1. Hf₃Si₂ on AlN (0001̄): ML-r²SCAN interface energy 2.23 J/m^2